Ca2IrO5 (space group Pnma), (210) surface, from the bulk band edges by ML-HSE06 -> valence band maximum below the vacuum level 6.85 eV